Estimated by a model fitted to DFT

formula  method  remark  work of separation W$_{sep}$ [J m-2]
Ga(100) on top of AgCuS(001)  ML-r²SCAN+rVV10  this method failed a lab check: work of separation  1.51
KLaTe$_2$(10-14) on top of LiI(100)  ML-r²SCAN+rVV10  -  0.28
NdHg(100) on top of ZnO(10-10)  ML-r²SCAN+rVV10  this method failed a lab check: work of separation  2.36
Imma Zn2SnO4(100) [spinel (110)] on F-43m CdSe(110)  ML-r²SCAN+rVV10  -  1